Estimates, from a fitted model

# ML-estimated electronic dielectric constant; ML-estimated thermal conductivity λ [W/(m K)]; ML-estimated modulus of compression [gigapascals]; ML-estimated band gap [eV]
LaTaTeO₆ [P1̄]: 4.36 1.68 91 4.0
GaTlO2: 4.57 2.64 67 3.2
BeCu₂Sn₂SeS₄: 8.5 1.56 61 1.4
calcium potassium oxide CaK₆O₄: 2.87 1.89 39.1 3.2
GeP₂Se₆: 7.4 1.60 17.3 1.9
NbS2F: 8.3 3.42 29.9 1.4
chromium manganese sulfide Cr₀.₅₇Mn₀.₄₃S: 9.2 2.80 69 1.3
BiTlTeSe2: 19.3 0.51 34.3 0.41
iron copper chromium sulfide Fe₀.₉₅Cu₀.₀₅Cr₂S₄: 11.6 2.79 85 1.0
Bi₃SCl₇: 5.4 0.55 25.1 2.7
calcium iron phosphide CaFe₄P₁₂: 19.3 9.2 148 0.25
NCl₃: 3.45 1.58 6.8 3.7
tin carbide SnC: 8.9 161 139 1.6
AlSe: 6.3 14.3 30.1 2.3
cesium iron telluride Cs₃FeTe₃: 4.74 0.57 12.0 1.5
Li₂Ge₀.₂Si₀.₈TeO₆: 3.04 3.54 94 5.0
NiAs₄Cl₆O₈: 3.02 2.24 21.5 3.5
MgIn₄As₄S: 9.6 4.83 56 0.9
Cr₂Co₃Se₆S₁₈: 7.7 2.37 23.8 1.1
cesium aluminum sulfide CsAlS₂: 3.55 1.49 21.5 4.7
LaMgAsO: 7.2 4.22 75 1.9
aluminum indium oxide AlInO₃: 3.55 13.7 210 4.3
LiI₀.₀₅Br₀.₉₅ [Fm3̄m]: 3.16 1.25 25.6 7.0
SrScSi₄N₇: 4.83 6.4 192 4.6